Values estimated by a neural network for known or invented materials

When an Al0.8125In0.1875P/Ga0.125In0.875As heterostructure grown on AlSb(110) is calculated with ML-HSE06 + spin-orbit coupling (remark: this method failed a lab check), the conduction band lineup (In0.875Ga0.125As measured from In0.1875Al0.8125P) is -0.52 eV.

When a Hg0.3125Zn0.6875S0.1875Se0.8125/Ge0.96875Si0.03125 heterostructure grown on Ge(110) is calculated with ML-HSE06 + spin-orbit coupling (remark: this method failed a lab check), the conduction band lineup (Si0.03125Ge0.96875 measured from Hg0.3125Zn0.6875S0.1875Se0.8125) is 0.39 eV.

When an InP0.8125As0.1875/Ga0.25In0.75P heterostructure grown on GaAs(001) is calculated with ML-HSE06 + spin-orbit coupling (remark: this method failed a lab check), the conduction band lineup (In0.75Ga0.25P measured from InAs0.1875P0.8125) is 0.19 eV.

When a GaSb0.5As0.5/AlP0.3125As0.6875 heterostructure grown on GaAs(001) is calculated with ML-HSE06 + spin-orbit coupling (remark: this method failed a lab check), the conduction band lineup (AlAs0.6875P0.3125 measured from GaAs0.5Sb0.5) is -0.27 eV.

When ZnSe0.4375Te0.5625/Al0.75Ga0.25Sb on GaAs0.625Sb0.375(110) is calculated with ML-HSE06 + spin-orbit coupling (remark: this method failed a lab check), the conduction band lineup (Al0.75Ga0.25Sb measured from ZnSe0.4375Te0.5625) is -0.16 eV.

We ran ML-HSE06 + spin-orbit coupling on a Zn0.6875Hg0.3125Se/Ga0.625In0.375As heterostructure grown on InP(001) (remark: this method failed a lab check) and found that its conduction band lineup (In0.375Ga0.625As measured from Hg0.3125Zn0.6875Se) is -0.03 eV.

We ran ML-HSE06 + spin-orbit coupling on a ZnSe/Al0.9375Ga0.0625As0.5625Sb0.4375 heterostructure grown on Zn0.6875Cd0.3125Se(001) (remark: this method failed a lab check) and found that its conduction band lineup (Al0.9375Ga0.0625As0.5625Sb0.4375 measured from ZnSe) is 0.33 eV.

When an In0.9375Ga0.0625As0.5625Sb0.4375/Ga0.25Al0.75Sb heterostructure grown on In0.375Ga0.625As(001) is calculated with ML-HSE06 + spin-orbit coupling (remark: this method failed a lab check), the conduction band lineup (Al0.75Ga0.25Sb measured from In0.9375Ga0.0625As0.5625Sb0.4375) is 0.67 eV.